Formula	Symmetry	Case	Method	Remark	Result
monoclinic Nb2Te2Se	P2_1/m	-	ML-r2SCAN	-	phonon-limited resistivity at 300 K 244 μΩ cm
monoclinic Zn-Ni-Pd-Pt compound Zn2NiPd2Pt	P2	-	ML-r2SCAN	-	plasma frequency 4.20 eV
orthorhombic Y10CdAg3Rh4S3	Pmm2	-	ML-r²SCAN+rVV10	-	bulk modulus 84 GPa
tetragonal Ba3RuH6O	P4/mbm	(101) slab, from the bulk band edges	ML-r²SCAN+U	-	ionization energy 3.25 eV
tetragonal NaLi8Si8Ag7Hg8S32	I-4	-	ML-HSE06 with spin-orbit coupling where it matters, averaged at 300 K, over all directions	-	mean hole mass in HSE06 2.16 mₑ
orthorhombic calcium tantalum telluride (Ca2TaTe4)	Pbam	(120) slab	ML-r²SCAN+rVV10	-	surface energy 0.42 J/m²
trigonal Ca8Nb3VB4O24	P-31c	-	ML-r2SCAN	-	shear modulus 56 GPa
cubic Rb3SbO3	P2_13	-	ML-r²SCAN+rVV10	-	formation energy -1.67 eV per atom
Ta2Ni on a Si (001) substrate	-	-	ML-r²SCAN with HSE06 band edges	this method failed a lab check	electron barrier 0.47 eV
rhombohedral Ba-Zn-Pt-Au compound Ba7Zn3Pt2Au5	R3	-	ML-PBEsol+SOC	-	phonon-limited resistivity at 300 K 100 μΩ cm
LiSbSe2	R-3m	-	ML-r²SCAN+rVV10	-	predicted band gap 0.90 eV
triclinic molybdenum indium sulfide (MoIn6S12)	P1	(1-10) slab	ML-r2SCAN	-	surface energy 0.25 J/m²